Machine-learning estimates, not calculations

{"compound": "CuAu(101) on MgF2(110) (rutile structure)", "method": "ML-r2SCAN+rVV10", "remark": "this method failed a lab check: a work of adhesion's change between two substrates", "work of separation [J/m²]": 0.6}
{"compound": "MgSiAs2(101)/SnSe(010) [Cmcm]", "method": "ML-r2SCAN+rVV10", "work of separation [J/m²]": 0.5}